* TbFeSe3 (Pna2_1, No. 33): ML-r²SCAN m_e* 5.5 m₀
* a-HfSiO4 with a Mo3Ni overlayer, with 2 interfacial O atoms per nm²: ML-r²SCAN (remark: a learned potential made the glass; this method failed a lab check) effective workfunction Φ_eff 4.45 eV